Estimates, from a fitted model

# ML-estimated lattice parameter a [nm]; ML-estimated Debye characteristic temperature [K]; ML-estimated highest phonon frequency [wavenumbers]; ML-estimated total thermal conductivity [W/mK]
tetragonal LaLiNb2O7 [#142] = 0.5696, 425, 934, 1.31
Ca2Mn3(FS2)2 [I4/mmm] = 0.4106, 340, 378, 2.14
hexagonal Nb3Na2TeSe5.97O0.03 [#189] = 0.728, 210, 319, 0.90
cubic HfN0.9O0.1 [#225] = 0.5407, 404, 571, 32.2
tetragonal LiSiYb [#129] = 0.4744, 284, 371, 3.30
trigonal Co1.3Cu0.7Sn3 [#164] = 0.4926, 283, 245, 19.7
Na3SmSb2 [P-3m1] = 0.5149, 237, 192, 1.54
cubic InPt4Ru [#216] = 0.4279, 251, 209, 14.0
tetragonal SrZn10.12Ge0.88 [#141] = 1.040, 321, 249, 22.8
rhombohedral KSbTe3 [#148] = 0.809, 135, 192, 0.70
cubic Hf0.84Zr0.16O0.82 [#225] = 0.752, 381, 545, 9.0
cubic Co5Lu [#216] = 0.5647, 332, 300, 25.7
Be(ScSe2)2 [Fd-3m] = 1.137, 294, 439, 2.57
tetragonal Fe4In8Sc [#139] = 0.832, 270, 239, 9.3
rhombohedral Bi3BrTe [#160] = 0.4595, 130, 144, 0.57
tetragonal Cs2NiO2 [#139] = 0.4545, 161, 657, 1.36
hexagonal AuBaF10P [#189] = 0.886, 181, 874, 0.90
cubic Co2TlZr [#225] = 0.6265, 314, 216, 23.5
cubic Pd0.56In0.44 [#225] = 0.805, 239, 206, 30.2
CsTl [Fd-3m] = 0.933, 100, 83.7, 0.66
K3Li3Fe2F12 [Ia-3d] = 0.941, 389, 606, 2.42
rhombohedral BaN2Ti [#166] = 0.4021, 376, 792, 5.0
Na5IO6 [R-3c] = 0.753, 430, 619, 2.44
LiMnP0.08As0.92 [P4/nmm] = 0.4224, 323, 362, 5.8
BaMnP2 [I4/mmm] = 0.4361, 312, 351, 3.31
DyCu4Al7.6Ga0.4 [I4/mmm] = 0.841, 458, 377, 33.7
hexagonal Ba3Nb6O23Ti4 [#189] = 0.6203, 428, 903, 1.85
hexagonal Eu3Ni8Sn4 [#186] = 0.638, 225, 231, 11.5
Nb0.9Mo0.1B2 [P6/mmm] = 0.3106, 847, 820, 72
trigonal Ge0.3Si0.7O2 [#154] = 0.5137, 490, 1135, 5.5
hexagonal CrMnP [#189] = 0.5709, 510, 409, 7.4
tetragonal Mo7Ta [#123] = 0.3657, 429, 269, 123